Machine-learning estimates.

With ML-r²SCAN+rVV10, we obtain for KSrAs (space group P4/nmm) an electron density of states mass of 0.221 m_e.

Calculations on rhombohedral SrS<sub>2</sub>N<sub>2</sub> (space group R-3m, No. 166) with ML-r²SCAN+rVV10 yield an electron density of states mass of 2.7 m_e.

With ML-r²SCAN+rVV10, we obtain for monoclinic Ge<sub>12</sub>H<sub>18</sub>ClNO<sub>3</sub> (space group C2, No. 5) an electron density of states mass of 2.7 m_e.

Calculations on orthorhombic KSr<sub>2</sub>YTe<sub>4</sub> (potassium strontium yttrium telluride) (space group Cmmm, No. 65) with ML-r²SCAN+rVV10 yield an electron density of states mass of 0.77 m_e.

Calculations on triclinic Sc<sub>3</sub>NBr<sub>6</sub> (space group P-1, No. 2) with ML-r²SCAN yield an electron density of states mass of 8.2 m_e.

Calculations on triclinic Ba<sub>2</sub>Si<sub>2</sub>Ag<sub>4</sub>Sn<sub>2</sub>P<sub>6</sub>S<sub>5</sub> (space group P1, No. 1) with ML-r²SCAN+rVV10 yield an electron density of states mass of 0.63 m_e.

Calculations on AgBe2InSe4 (space group Ama2) with ML-r²SCAN+rVV10 yield an electron density of states mass of 0.229 m_e.

Calculations on tetragonal Ba<sub>2</sub>LuS<sub>3</sub>Br (space group P4/nmm, No. 129) with ML-r²SCAN+rVV10 yield an electron density of states mass of 0.77 m_e.

With ML-r²SCAN+rVV10, we obtain for trigonal NaAg<sub>2</sub>AsS<sub>4</sub> (space group P3<sub>2</sub>21, No. 154) an electron density of states mass of 0.32 m_e.

With ML-r²SCAN, we obtain for rhombohedral Ag<sub>4</sub>PbP<sub>10</sub> (silver lead phosphide) (space group R3m, No. 160) an electron density of states mass of 0.41 m_e.

With ML-r²SCAN+rVV10, we obtain for monoclinic C<sub>4</sub>H<sub>12</sub>Si<sub>2</sub>S<sub>2</sub>Zn (space group C2/c, No. 15) an electron density of states mass of 1.50 m_e.

Calculations on triclinic MgFeAsO<sub>5</sub> (space group P-1, No. 2) with ML-r²SCAN+U yield an electron density of states mass of 15.8 m_e.

With ML-r²SCAN+rVV10, we obtain for monoclinic C<sub>6</sub>H<sub>14</sub>N<sub>4</sub>O<sub>8</sub>Se<sub>2</sub> (space group Cc, No. 9) an electron density of states mass of 8.2 m_e.

With ML-r²SCAN, we obtain for monoclinic TlZrVO<sub>5</sub> (thallium zirconium vanadium oxide) (space group C2/c, No. 15) an electron density of states mass of 2.7 m_e.

Calculations on Ag4AuF7 (space group F-43m) with ML-r²SCAN yield an electron density of states mass of 4.2 m_e.

Calculations on Ruddlesden-Popper K<sub>3</sub>Mn<sub>2</sub>F<sub>7</sub> with ML-r²SCAN+U yield an electron density of states mass of 0.55 m_e.